Estimates, from a fitted model

Columns: ML-estimated Debye characteristic temperature [K]; ML-estimated highest phonon frequency [cm⁻¹]
intermetallic TmBiGaRh₂ 218 251
V0.05W0.95 381 271
ZrI₂.₃₈₂₁Br₀.₄₈₇₉ 129 239
BiCaLi 235 321
barium iron palladium selenide BaFe₁.₄₉Pd₀.₃Se₃ 188 290
intermetallic KBi 127 132
intermetallic SrIn₃Cd₃ 198 154
tantalum cobalt telluride Ta₉Co₂Te₆ 198 251
intermetallic BaPd₁₃ 257 222
LaCu0.97O0.06Sb1.94 231 191
La12Pr2Mg3Ga4Re3 180 235
intermetallic LuCaCu₄ 254 233
intermetallic V₀.₉₄Ta₀.₀₆ 355 316
TlVTe1.94Se0.06 150 240
intermetallic BaBiNi 162 194
ytterbium bismuth germanide YbBi₂Ge₂ 177 200
SmAlBIrPd₅ 272 511
ZrVAgNbHf 243 257
intermetallic Mg₅Ce₃ 235 236
aluminum gallium arsenide Al₀.₀₆Ga₀.₉₄As 342 337
intermetallic Rh₀.₉₂Ir₀.₀₈ 472 238
sodium cerium nitride NaCeN₂ 398 686
BaGe₀.₉Si₅.₁ 388 435
barium chromium cobalt arsenide BaCrCoAs₂ 284 287
aluminum molybdenum tungsten carbide Al₂Mo₁.₅W₁.₅C 309 637
CaZn3Ru4O12 503 684
intermetallic Ce₄FeSn₁₈Ta₂ 217 198
TlMn₂O₂ 245 454
orthorhombic MnSbSi (space group No. 62) 351 403
YSi2B2 582 754
Fe5B1.67P1.33 542 667
tetragonal BaSb₂Rh₂ (space group No. 139) 209 221